Estimated by a model fitted to DFT

We ran ML-estimated HSE06 on the $\mathrm{Ti_{Al}}$–$\mathrm{B_{Al}}$ center in θ-alumina and found that its binding energy of the complex (($\mathrm{B_{Al}}$–$\mathrm{Ti_{Al}}$)$^{2+}$ formed from $\mathrm{B_{Al}}^{+}$ + $\mathrm{Ti_{Al}}^{+}$, energy released on pairing) is -0.32 eV.

When the $\mathrm{Si_{Sn}}$–$\mathrm{N_{O}}$ center in rutile tin dioxide is calculated with ML-HSE06 (remark: shallow levels aren't counted), the charge-state transition level (3+/2+) referenced to the VBM is 1.2 eV.

When a complex of vanadium in an interstitial position and B incorporated on the Zr sublattice in monoclinic zirconia is calculated with estimated HSE06, the binding energy of the complex (($\mathrm{B_{Zr}}$–$\mathrm{vanadium_{i}}$)$^{+}$ formed from $\mathrm{B_{Zr}}^{-}$ + $\mathrm{vanadium_{i}}^{2+}$, energy released on pairing) is 1.94 eV.

When the $\mathrm{Cr_{i}}$–$\mathrm{C_{O}}$ center in ordered Hf$_{0.5}$Zr$_{0.5}$O$_{2}$ [Pc, no. 7] (long-range-ordered alloy) is calculated with ML-estimated HSE06, the binding energy of the complex (($\mathrm{C_{O}}$–$\mathrm{Cr_{i}}$)$^{3-}$ formed from $\mathrm{C_{O}}^{2-}$ + $\mathrm{Cr_{i}}^{-}$, energy released on pairing) is 0.31 eV.

We ran ML-r2SCAN on Ti migration by the vacancy mechanism in BAs [F-43m] (zinc-blende, on B's site, paired with a vacancy of B, charge 0) and found that its migration barrier is 4.03 eV.

When the $\mathrm{C_{i}}$–$\mathrm{Ag_{Hf}}$ center in baddeleyite-type hafnium oxide is calculated with estimated HSE06 (remark: shallow levels aren't counted), the charge-state transition level (-/2-) referenced to the VBM is 3.78 eV.

When the $\mathrm{Ge_{Si}}$–$\mathrm{Fe_{Si}}$ center in alpha-quartz silica is calculated with ML-HSE06, the binding energy of the complex (neutral pair from neutral constituents, energy released on pairing) is 0.06 eV.

We ran surrogate r2SCAN on $\mathrm{V_{Zn}}$-mediated $\mathrm{Ti_{Zn}}$ diffusion in zincblende zinc telluride [F$\bar{4}$3m, no. 216] (q = 0) and found that its migration barrier is 1.52 eV.

We ran ML-estimated HSE06 on the $\mathrm{S_{O}}$–$\mathrm{Hf_{In}}$ center in bixbyite indium oxide [Ia$\bar{3}$, no. 206] and found that its binding energy of the complex (($\mathrm{Hf_{In}}$–$\mathrm{S_{O}}$)$^{+}$ formed from $\mathrm{Hf_{In}}^{+}$ + $\mathrm{S_{O}}^{0}$, energy released on pairing) is -0.27 eV.

We ran ML-predicted HSE06 on the $\mathrm{O_{Se}}$–$\mathrm{As_{Se}}$ center in zincblende zinc selenide (remark: shallow levels aren't counted) and found that its charge-state transition level (0/-) under the CBM is 1.9 eV.

We ran ML-HSE06 on As on Si's site next to Se on N's site in Si2N2O [Cmc21] (remark: shallow levels aren't counted) and found that its charge-state transition level (2+/0) referenced to the VBM is 2.45 eV.

We ran ML-HSE06 on the $\mathrm{W_{Be}}$–$\mathrm{Cl_{O}}$ center in bromellite (beryllium oxide) and found that its binding energy of the complex (($\mathrm{Cl_{O}}$–$\mathrm{W_{Be}}$)$^{+}$ formed from $\mathrm{Cl_{O}}^{+}$ + $\mathrm{W_{Be}}^{0}$, energy released on pairing) is 0.83 eV.

When a vacancy of Cu next to interstitial Fe in Cu2O [Pn-3m] is calculated with surrogate HSE06, the binding energy of the complex (($\mathrm{V_{Cu}}$–$\mathrm{Fe_{i}}$)$^{+}$ formed from $\mathrm{V_{Cu}}^{-}$ + $\mathrm{Fe_{i}}^{2+}$, energy released on pairing) is 2.87 eV.

When the $\mathrm{Fe_{i}}$–$\mathrm{As_{Te}}$ center in zincblende cadmium telluride is calculated with ML-estimated HSE06, the binding energy of the complex (n-type limit, E$_{F}$ = E$_{c}$, energy released on pairing) is 0.24 eV.

When the $\mathrm{Be_{i}}$–$\mathrm{Zr_{Ga}}$ center in wurtzite gallium nitride [P6$_{3}$mc, no. 186] is calculated with surrogate HSE06, the binding energy of the complex (($\mathrm{Zr_{Ga}}$–$\mathrm{Be_{i}}$)$^{+}$ formed from $\mathrm{Zr_{Ga}}^{+}$ + $\mathrm{Be_{i}}^{2+}$ + 2 e⁻, energy released on pairing) is -0.08 eV.

When $\mathrm{P_{i}}$ diffusion in rutile germanium dioxide [P4$_{2}$/mnm, no. 136] (q = +1) is calculated with surrogate r2SCAN, the migration barrier is 1.49 eV.

When the $\mathrm{Sr_{B}}$–$\mathrm{Na_{B}}$ center in boron nitride (BN) [F$\bar{4}$3m, no. 216] is calculated with ML-predicted HSE06, the binding energy of the complex (($\mathrm{Na_{B}}$–$\mathrm{Sr_{B}}$)$^{0}$ formed from $\mathrm{Na_{B}}^{0}$ + $\mathrm{Sr_{B}}^{0}$, energy released on pairing) is 2.43 eV.

We ran estimated HSE06 on a complex of vanadium in an interstitial position and N in an interstitial position in c-silicon and found that its binding energy of the complex (($\mathrm{N_{i}}$–$\mathrm{vanadium_{i}}$)$^{+}$ formed from $\mathrm{N_{i}}^{0}$ + $\mathrm{vanadium_{i}}^{+}$, energy released on pairing) is 2.13 eV.

We ran ML-estimated HSE06 on Fe on Zn's site next to S on O's site in wurtzite ZnO [P63mc] and found that its binding energy of the complex (neutral pair from neutral constituents, energy released on pairing) is 0.12 eV.

We ran surrogate r2SCAN on $\mathrm{Cl_{i}}$ diffusion in bulk 2H-tungsten disulfide [P6$_{3}$/mmc, no. 194] (q = -1) and found that its migration barrier is 0.88 eV.

We ran surrogate HSE06 on the $\mathrm{Zn_{C}}$–$\mathrm{Ge_{Si}}$ center in 3C-silicon carbide [F$\bar{4}$3m, no. 216] (remark: shallow levels aren't counted) and found that its charge-state transition level (-/2-) referenced to the VBM is 1.69 eV.

When the $\mathrm{Cu_{La}}$–$\mathrm{Be_{Al}}$ center in rhombohedral lanthanum aluminate is calculated with ML-HSE06, the binding energy of the complex (($\mathrm{Be_{Al}}$–$\mathrm{Cu_{La}}$)$^{+}$ formed from $\mathrm{Be_{Al}}^{+}$ + $\mathrm{Cu_{La}}^{0}$, energy released on pairing) is 1.03 eV.

We ran ML-HSE06 on the $\mathrm{Zr_{Y}}$–$\mathrm{Zn_{Y}}$ center in cubic yttrium oxide [Ia$\bar{3}$, no. 206] (remark: shallow levels aren't counted) and found that its charge-state transition level (+/0) referenced to the VBM is 0.87 eV.

We ran estimated HSE06 on the $\mathrm{Ni_{i}}$–$\mathrm{Si_{Ti}}$ center in antiferrodistortive strontium titanate (remark: shallow levels aren't counted) and found that its charge-state transition level (+/0) referenced to the VBM is 2.99 eV.

When the $\mathrm{Li_{Si}}$–$\mathrm{B_{Si}}$ center in β-silicon nitride [P6$_{3}$/m, no. 176] is calculated with ML-predicted HSE06 (remark: shallow levels aren't counted), the acceptor ionization energy (0/-) is 1.02 eV.

We ran estimated HSE06 on the $\mathrm{Fe_{Mg}}$–$\mathrm{Ag_{Mg}}$ center in rocksalt magnesium oxide (remark: shallow levels aren't counted) and found that its charge-state transition level (2+/+) under the CBM is 6.07 eV.

We ran ML-HSE06 on the $\mathrm{V_{Ga}}$–$\mathrm{Na_{Zn}}$ center in IGZO (InGaZnO$_{4}$) [P2/m, no. 10] (long-range-ordered alloy) (remark: shallow levels aren't counted) and found that its charge-state transition level (+/0) referenced to the VBM is 0.57 eV.

When the $\mathrm{C_{i}}$–$\mathrm{Zn_{Ga}}$ center in zincblende gallium phosphide is calculated with estimated HSE06, the binding energy of the complex (($\mathrm{Zn_{Ga}}$–$\mathrm{C_{i}}$)$^{0}$ formed from $\mathrm{Zn_{Ga}}^{-}$ + $\mathrm{C_{i}}^{+}$, energy released on pairing) is 0.82 eV.

We ran ML-estimated HSE06 on the $\mathrm{In_{Ga}}$–$\mathrm{As_{O}}$ center in monoclinic gallium oxide (remark: shallow levels aren't counted) and found that its charge-state transition level (0/-) under the CBM is 1.55 eV.

We ran surrogate HSE06 on S on Ge's site next to interstitial Cu in diamond-cubic Ge [Fd-3m] and found that its binding energy of the complex (neutral pair from neutral constituents, energy released on pairing) is 0.79 eV.

We ran surrogate HSE06 on a complex of vanadium in an interstitial position and C in an interstitial position in zincblende Si$_{0.5}$Ge$_{0.5}$ [F$\bar{4}$3m, no. 216] (long-range-ordered alloy) and found that its binding energy of the complex (E$_{F}$ = E$_{v}$ + E$_{g}$/2, energy released on pairing) is 1.71 eV.

When the $\mathrm{Te_{F}}$–$\mathrm{Al_{Ca}}$ center in alpha-calcium fluoride is calculated with ML-estimated HSE06, the binding energy of the complex (neutral pair from neutral constituents, energy released on pairing) is 6.12 eV.